Rough figures, taken from calculations and perturbed at random

We ran approximate HSE06 on the W_Hf-H_i pair in HfZrO4 in Pc (an ordered alloy) (remark: some electrons of W_Hf–H_i(-5) may be the host's own; W_Hf–H_i(-5) may not be converged; the host may rearrange around W_Hf–H_i(-5); some electrons of W_Hf(-4) may be the host's own) and found that its energy gain upon W_Hf(-4) + H_i(-1) → W_Hf–H_i(-5) is 0.64 eV.